These calculated values have been blurred a little, so none is exact.

Question: For the sulfur-zirconium pair (S(O)–Zr(Si)) in alpha-quartz SiO2 (remark: S_O–Zr_Si(+3) may not be converged; S_O(+2) may not be converged; the host may rearrange around S_O(+2)), what is the binding energy (positive if they attract) (S_O(+2) + Zr_Si(0) + h⁺ → S_O–Zr_Si(+3)) in approximate HSE06? Answer: about 2.54 eV.
For reference, the approximate HSE06 binding energy (positive if they attract) (Fermi level at the conduction band's bottom) for the beryllium-vacancy pair (Be(In)–Vac(In)) in zinc blende InP (remark: Be_In–v_In can rearrange into a lower defect; v_In can rearrange into a lower defect) is about -0.8 eV.
Modelling the sulfur-strontium pair (S(O)–Sr(Hf)) in monoclinic HfO2 (No. 14) (remark: S_O–Sr_Hf(+4) may not be converged; the host may rearrange around Sr_Hf(0)) with approximate r²SCAN, one finds that the binding energy (positive if they attract) (S_O(+4) + Sr_Hf(0) → S_O–Sr_Hf(+4)) is 3.74 eV.
Approximate HSE06 predicts the binding energy (positive if they attract) (Fermi level at the valence band's top) for the boron-hydrogen pair (B(Si)–H(i)) in sinoite (Si2N2O) to be about 0.25 eV.
The table lists the approximate r²SCAN binding energy (positive if they attract) (Cl_O(0) + N_O(-1) → Cl_O–N_O(-1)) for the chlorine-nitrogen pair (Cl(O)–N(O)) in monoclinic ZrO2 (No. 14) as 0.21 eV.
